According to ML-r2SCAN+U, Co2 La2 S3 Te3 in I-42m has a heat of formation of -1.17 eV/atom.

At the ML-r2SCAN+rVV10 with HSE06 band edges level, a PtCoO2(01-12) (R-3m) contact to ScPdSb(110) (F-43m) (remark: this method failed a lab check) shows a Schottky barrier height for electrons of 0.48 eV.

At the ML-DD-RSH-CAM level, oxygen-site nitrogen in As3 Ca1 Fe1 O13 Sr3 in P-4 (remark: further charges may be stable) shows a transition level ε(0/-) measured from the VBM of 4.02 eV.

According to ML-DFT-r2SCAN, the (101) surface of Li3SbTe3 in P1 has a valence band maximum below the vacuum level of 5.16 eV.

According to ML-DFT-HSE06, the (111) surface of Sr4Ca8Te9Se3 in P1 (from the bulk band edges) has a valence band maximum below the vacuum level of 4.94 eV.

At the ML-r2SCAN+rVV10 level, a-AlSrNaHfOxNy (Al:Sr:Na:Hf = 38:26:26:10, O:N = 64:36) (remark: a learned potential made the glass) shows a mass per unit volume of 4.20 g/cm³.

At the ML-r2SCAN with HSE06 band edges level, oxygen-site chlorine in strontium selenite (SrSeO3) in P21/m (remark: further charges may be stable) shows a transition level ε(0/-) measured from the VBM of 3.10 eV.

According to ML-DFT-HSE06, C24H14F12N4O8Rh2 in P-1 has an estimated VBM–CBM gap of 3.09 eV.

At the ML-DFT-r2SCAN level, In3 Sr2 in Cmce shows an estimated VBM–CBM gap of 0.00 eV.

At the ML-DFT-r2SCAN level, B5 Mg1 O10 Tb1 in P21/c shows a hole effective mass of 11.1 mₑ.

At the ML-r2SCAN+rVV10 with HSE06 band edges level, the PtTe2/monolayer h-BN junction (remark: this method failed a lab check) shows a Schottky barrier height for electrons of 3.18 eV.

According to ML-DFT-r2SCAN, Al3 Cs1 F12 Rb2 in P21/m (remark: without LO-TO splitting) has a highest-frequency Γ mode without LO–TO splitting of 729 cm^-1.